Estimates for ideal, clean interfaces

Formula & Method & Remark & Work of separation [J/m²] \\
\hline
Pm-3m Po(100) on R-3c Ni3C(01-12) & estimated r²SCAN+rVV10 & - & 2.33 \\
tetragonal CoPt(001) grown on tetragonal Ba$_3$TiS$_5$(001) & estimated r²SCAN+rVV10 & this method failed a lab check: work of separation & 1.23 \\
hexagonal potassium arsenide (0001) grown on cubic gallium nitride (111)A & estimated r²SCAN+rVV10 & - & 0.92 \\
cubic LuPd(110) grown on hexagonal tungsten carbide (10$\bar{1}$0) & estimated r²SCAN+rVV10 & - & 3.64 \\
P4/mmm CuAu(101) on Fm-3m YH2(111) & estimated r²SCAN+rVV10 & - & 2.07 \\
I4/mcm Cr5B3(001) on Fm-3m RbF(100) & estimated r²SCAN+rVV10 & this method failed a lab check: work of separation & 0.43 \\
rhombohedral PtTe(0001) grown on cubic SrTl(100) & estimated r²SCAN+rVV10 & - & 1.6 \\
CuZn(110) in contact with strontium oxide (110) & estimated r²SCAN+rVV10 & this method failed a lab check: a work of adhesion's change between two substrates & 1.32 \\
NaTl-type LiGa(110) grown on tetragonal lead titanate (100) & estimated r²SCAN+rVV10 & this method failed a lab check: work of separation & 1.21 \\
cubic LaPt$_2$(111) grown on rhombohedral PdCoO$_2$(0001) & estimated r²SCAN+rVV10 & - & 4.82 \\
pyrite-type copper disulfide (110) grown on tetragonal copper gallium diselenide (110) & estimated r²SCAN+rVV10 & this method failed a lab check: work of separation & 0.73 \\
CsCl-type YbPd(110) grown on rhombohedral KErS$_2$(0001) & estimated r²SCAN+rVV10 & this method failed a lab check: work of separation & 0.35 \\